Estimated by a model fitted to DFT

P2₁/c Pt₅Se₄(001) on a Fd3̄m YPt₂(111) substrate by ML-predicted r2SCAN+rVV10 → work of separation 2.78 J/m^2
RuAl(110)–HfN(110) interface by ML-predicted r2SCAN+rVV10 (remark: this method has passed no lab check, and failed one on pairs that react) → work of separation 3.75 J/m^2
P6₃/mmc Ti(101̄1) on a R3̄c Ti₂O₃(011̄2) substrate by ML-predicted r2SCAN+rVV10 → work of separation 2.85 J/m^2
P6₃/mmc Pt₂B(101̄0) on a Fm3̄m TiN(100) substrate by ML-predicted r2SCAN+rVV10 → work of separation 2.13 J/m^2
Fm3̄m LaMg₃(110) on a R3̄c Ba₃W₂O₉(011̄2) substrate by ML-predicted r2SCAN+rVV10 (remark: this method failed a lab check: work of separation) → work of separation 0.97 J/m^2
I4/mmm ZrH₂(101) on a Cmcm CrB(021) substrate by ML-predicted r2SCAN+rVV10 → work of separation 4.09 J/m^2
F4̄3m LiAlSi(110) on an I4̄2d MgGeP₂(001) substrate by ML-predicted r2SCAN+rVV10 → work of separation 1.36 J/m^2
Cu₃Au(111)–Sr-terminated SrSnO₃(010) interface by ML-predicted r2SCAN+rVV10 (remark: this method failed a lab check: a work of adhesion's change between two substrates) → work of separation 0.91 J/m^2
Fd-3m LaRu2(111) on P4/mcc NbTe4(111) by ML-predicted r2SCAN+rVV10 → work of separation 2.44 J/m^2
CuZn(110)–diamond-type C(001) interface by ML-predicted r2SCAN+rVV10 (remark: this method failed its lab check) → work of separation 2.87 J/m^2
R3̄m Pt₂Te₃(0001) on a Fd3̄m YNi₂(110) substrate by ML-predicted r2SCAN+rVV10 → work of separation 2 J/m^2
P6₃/mmc Ti(0001) on a Pm3̄m TbMg(111) substrate by ML-predicted r2SCAN+rVV10 → work of separation 2.6 J/m^2
I4/m Nb₂₁S₈(100) on a Fm3̄m PbTe(100) substrate by ML-predicted r2SCAN+rVV10 (remark: this method failed a lab check: work of separation) → work of separation 1.79 J/m^2
P6₃/mmc WSe₂(0001) on a R3̄m B(101̄1) substrate by ML-predicted r2SCAN+rVV10 → work of separation 0.76 J/m^2
P42/mnm MoO2(001) on R-3c IrF3(10-11) by ML-predicted r2SCAN+rVV10 (remark: this method failed a lab check: work of separation) → work of separation 2.54 J/m^2
P6₃/mcm Sc₅Ge₃(101̄0) on a Fm3̄m Ir(100) substrate by ML-predicted r2SCAN+rVV10 → work of separation 5.16 J/m^2
Pna2₁ MgGeN₂(100) on a P1̄ HfZrO₄(101) [baddeleyite (-101)] substrate by ML-predicted r2SCAN+rVV10 → work of separation 2.24 J/m^2
Fm3̄m Rb₂TeCl₆(110) on an I4̄2d CuBSe₂(110) substrate by ML-predicted r2SCAN+rVV10 → work of separation 0.31 J/m^2
Fd3̄m Si(110) on a Pbam Bi₂Al₄O₉(010) substrate by ML-predicted r2SCAN+rVV10 → work of separation 1.38 J/m^2
P6/mmm ScB₂(112̄0) on an I4̄2m Ag₂ZnSnS₄(103) substrate by ML-predicted r2SCAN+rVV10 (remark: this method failed a lab check: work of separation) → work of separation 2.45 J/m^2
C2/m CoGe(100) on an I4/mcm CuAl₂(101) substrate by ML-predicted r2SCAN+rVV10 → work of separation 2.83 J/m^2
I4̄2m Zr₃GeO₈(001) on an I4/mcm Ba₃SiO₅(112) substrate by ML-predicted r2SCAN+rVV10 → work of separation 0.57 J/m^2
Sb(0001)–Mo-terminated MoB₂(0001) interface by ML-predicted r2SCAN+rVV10 (remark: this method has passed no lab check, and failed one on pairs that react) → work of separation 2.03 J/m^2
Pnma MoO3(100) on R-3m RbSmO2(10-14) by ML-predicted r2SCAN+rVV10 → work of separation 1.14 J/m^2